## NaBaAlTeO6 (space group P-1)
ML-r²SCANh results
remark: without LO-TO splitting
highest-frequency Γ mode without LO–TO splitting: 808 1/cm

## Er1 Li1 O2(011) slab (space group No. 14)
ML-r²SCAN+rVV10 results
surface energy per unit area: 1.20 J m-2

## Se1 Zn1(110) slab (space group No. 36)
ML-r²SCAN+rVV10 results
ionization potential (IP): 6.05 eV

## Dy1 F13 Hf1 Pt1 Rb2 (space group No. 136)
ML-r2SCAN results
remark: without LO-TO splitting
highest-frequency Γ mode without LO–TO splitting: 658 1/cm